ML estimates for materials that may not exist (not first-principles results).

Calculations on Ti$_4$Zr$_2$Ni$_3$C$_3$ in P-3m1 with ML-r2SCAN meta-GGA yield a mean ε2 over 800–2500 nm (interband only, no Drude term) of 37.2.
With ML-r2SCAN meta-GGA, we obtain for YPtSi in P-1 a mean ε2 over 800–2500 nm (interband only, no Drude term) of 27.1.
Calculations on Sc16GeAs6PS8 in P-3m1 with ML-r2SCAN meta-GGA yield a mean ε2 over 800–2500 nm (interband only, no Drude term) of 7.6.
With ML-r2SCAN+rVV10, we obtain for La$_8$Hf$_4$GeBiSb$_2$ in P4/mmm a mean ε2 over 800–2500 nm (interband only, no Drude term) of 35.2.
Calculations on TiFe$_2$SnAs in I4/mmm with ML-r2SCAN meta-GGA yield a mean ε2 over 800–2500 nm (interband only, no Drude term) of 35.4.
Calculations on Ti2Co16Te9Se27 in Pmm2 with ML-r2SCAN+rVV10 yield a mean ε2 over 800–2500 nm (interband only, no Drude term) of 16.2.
With ML-r2SCAN meta-GGA, we obtain for Sc$_2$Ir$_2$La$_3$Al in Cm a mean ε2 over 800–2500 nm (interband only, no Drude term) of 41.5.
Calculations on Sr$_2$Ir$_3$Bi$_4$ in I4/mmm with ML-r2SCAN+rVV10 yield a mean ε2 over 800–2500 nm (interband only, no Drude term) of 30.5.
With ML-r2SCAN meta-GGA, we obtain for ScAg2Zn6 in Immm a mean ε2 over 800–2500 nm (interband only, no Drude term) of 49.2.
Calculations on ScIrPtSn in F-43m with ML-r2SCAN meta-GGA yield a mean ε2 over 800–2500 nm (interband only, no Drude term) of 30.0.
Calculations on SrRhIr$_2$Ga$_4$ in R-3m with ML-r2SCAN meta-GGA yield a mean ε2 over 800–2500 nm (interband only, no Drude term) of 24.5.
Calculations on Sr$_2$Rh$_3$AlSi$_4$ in P-4m2 with ML-r2SCAN meta-GGA yield a mean ε2 over 800–2500 nm (interband only, no Drude term) of 37.5.